ML-r2SCAN+rVV10 predicts that glassy SiO2-B2O3-BaO (18.3 mol% B2O3 and 8.3 mol% BaO, balance SiO2) (remark: a learned potential made the glass) has a density of 2.41 g/cm³.
ML-DFT-r2SCAN predicts that CdFe2Mo2O10 (P21/c) has an electronic permittivity of 4.61.